Values estimated by a neural network for materials that may not exist

| Compound | Symmetry | Case | Method | Remark | Result |
|---|---|---|---|---|---|
| HgZnS$_2$ | P-4m2, No. 115 | - | ML-r²SCAN | - | E$_g$ (r2SCAN, no SOC) 0.9 eV |
| SbInS$_2$ | Pccm, No. 49 | - | ML-r2SCAN+rVV10 | - | atomisation energy per atom 3.4 eV atom⁻¹ |
| KBaHgSe | F-43m, No. 216 | - | ML-r2SCAN+rVV10 | - | volume per atom 34 Å³/atom |
| Ru (0001)–diamond-type C (111) interface | - | - | ML-r2SCAN+rVV10 | this method failed a lab check | contact angle θ 99 deg |
| Ir2ErGe2 | I4/mmm | - | ML-r²SCAN | - | elastic constant C$_{33}$ 266 GPa |
| Ba$_3$Dy$_4$O$_9$ | R32, No. 155 | - | ML-r²SCAN | - | largest thin-film piezoelectric coefficient e$_{31}$,f 0.21 C/m² |
| Ca(SCN)2 | C2/c | N on S's site | ML-r2SCAN with HSE06 band edges | further charges may be stable | trap depth E$_c$ − E$_t$ (0/-1) 3.2 eV |
| Au$_3$ZnF$_6$ | P2$_1$/c, No. 14 | - | ML-r2SCAN shifted to the HSE06 gap | - | optical birefringence (λ → ∞) 0.5 |
| HgZn2S3 | Cc | interstitial H, in the growth that favours it most | ML-r2SCAN with HSE06 band edges | further charges may be stable | defect formation energy at the valence band maximum (q = -1) 4.0 eV |
| Ba$_2$In$_4$Ga$_3$Bi$_3$ | P312, No. 149 | - | ML-r2SCAN+rVV10 | - | negative ratio of transverse to axial strain 0.34 |
| Ca$_2$LaAl$_2$ | Immm, No. 71 | - | ML-r²SCAN | - | DOS at E$_F$ 0.61 per eV per atom |
| Sc$_4$SiGeO$_{10}$ | Pban, No. 50 | - | ML-r²SCAN | - | ε$_0$ − ε$_∞$ 9 |
| InAl$_2$Sb$_3$ | Cc, No. 9 | - | ML-r2SCAN+rVV10 | - | cohesive energy including spin-orbit coupling 3.2 eV atom⁻¹ |
| C$_{16}$H$_{16}$N$_2$O$_4$Zn | P2/c, No. 13 | - | ML-r2SCAN+rVV10 | - | m*$_{DOS}$,h 8 m0 |
| SrSe$_2$F$_{10}$ | C2/c, No. 15 | - | ML-r2SCAN+rVV10 | - | volume per atom 13 Å³/atom |
| Nb$_4$RhMg$_3$ | Pmmm, No. 47 | - | ML-r²SCAN | - | universal anisotropic index 1.9 |
| Sm$_7$Pd$_5$Pt$_2$ | I4/mmm, No. 139 | - | ML-r²SCAN | - | daylight transmission at 10 nm thickness 36 % |
| BaNaLiNiP$_2$O$_8$ | P-3m1, No. 164 | - | ML-r2SCAN+U | - | energy change from FM to the most stable non-FM ordering -2 meV per magnetic atom |
| TaNb$_2$Al$_3$Co$_4$Ni$_2$ | I4/mmm, No. 139 | - | ML-r²SCAN | - | saturation magnetization 0.28 T |
| In$_4$SnSe$_8$ | I-4, No. 82 | - | ML-r²SCAN | - | E$_g$ (r2SCAN, no SOC) 1.1 eV |
| Pb$_2$OI$_2$ | Ibam, No. 72 | - | ML-r2SCAN+rVV10 and r2SCAN | - | electron polaron mass 0.6 m0 |
| H3NO4 | P2/c | - | ML-r²SCAN | - | E$_g$ (r2SCAN, no SOC) 4.2 eV |
| K$_2$TaNbB$_4$O$_{12}$ | I-4, No. 82 | - | ML-r²SCAN | - | ZPE 96 meV atom⁻¹ |
| hexagonal Nb$_2$AlC (0001)/rutile CoF$_2$ (101) Schottky contact | - | - | ML-r2SCAN+rVV10 with HSE06 band edges | this method failed a lab check | p-type Schottky barrier 2.5 eV |